Machine-learning estimates, not calculations

| Formula | Theory | Remark | Work of separation [J/m^2] |
|---|---|---|---|
| Fddd TiGe2(001) on P63/mmc Ti2AlN(0001) | estimated r²SCAN+rVV10 | - | 4.81 |
| cubic YMg(100)/tetragonal TiH2(101) | estimated r²SCAN+rVV10 | - | 2 |
| cubic V3Si(100)/monoclinic TaON(11-1) | estimated r²SCAN+rVV10 | this method failed a lab check: work of separation | 2.62 |
| trigonal Ta2N(0001)/hexagonal Ti3SiC2(0001) | estimated r²SCAN+rVV10 | - | 6.22 |
| cubic LaB6(111)/cubic NdZn(111) | estimated r²SCAN+rVV10 | - | 2.18 |
| cubic Ag(110)/rhombohedral Bi2Te2S(0001) | estimated r²SCAN+rVV10 | this method failed a lab check: work of separation | 0.79 |
| trigonal Sm2O2Se(01-11)/tetragonal AlInP2(100) [zincblende (110)] | estimated r²SCAN+rVV10 | - | 0.89 |
| cubic Cu(100)/orthorhombic SrH2(011) | estimated r²SCAN+rVV10 | this method failed a lab check: work of separation | 1.49 |
| hexagonal Mg(10-10)/cubic YAg(110) | estimated r²SCAN+rVV10 | - | 1.96 |
| hexagonal PtSb(10-10)/tetragonal TiAl3(001) | estimated r²SCAN+rVV10 | - | 2.25 |
| cubic RbCl(100)/cubic LaN(100) | estimated r²SCAN+rVV10 | - | 0.28 |
| P6/mmm YCu5(10-10) on P63/mmc C(0001) | estimated r²SCAN+rVV10 | - | 0.87 |
| tetragonal Nb5Si3(110)/cubic NbRuSb(110) | estimated r²SCAN+rVV10 | this method failed a lab check: work of separation | 3.32 |
| P-4m2 InGaP2(001) [zincblende (100)] on I-4 ZnIn2Se4(100) | estimated r²SCAN+rVV10 | - | 0.85 |
| monoclinic ZnAs2(100)/cubic ZnS(100) | estimated r²SCAN+rVV10 | - | 0.72 |
| cubic Cu(110)/rhombohedral SrZrN2(10-14) | estimated r²SCAN+rVV10 | this method failed a lab check: work of separation | 1.99 |
| cubic PdCu3(100)/tetragonal YSi2(101) | estimated r²SCAN+rVV10 | - | 2.88 |
| hexagonal Co(0001)/hexagonal MnTe(0001) | estimated r²SCAN+rVV10 | this method failed a lab check: work of separation | 1.43 |
| P63mc Ru7B3(10-10) on P63/mmc Re(10-10) | estimated r²SCAN+rVV10 | - | 5.26 |
| orthorhombic PtGe2(010)/cubic MgSe2(100) | estimated r²SCAN+rVV10 | this method failed a lab check: work of separation | 0.74 |
| tetragonal Ba2ZrS4(001)/cubic RbCaF3(100) | estimated r²SCAN+rVV10 | - | 0.6 |
| cubic MgCu2(111)/cubic PbS(100) | estimated r²SCAN+rVV10 | this method failed a lab check: work of separation | 1.4 |
| CuZn(110) on a rutile-type SiO2(110) substrate | estimated r²SCAN+rVV10 | this method failed a lab check: a work of adhesion's change between two substrates | 0.64 |
| cubic CdTe(110)/monoclinic Gd3BiO3(100) | estimated r²SCAN+rVV10 | - | 0.49 |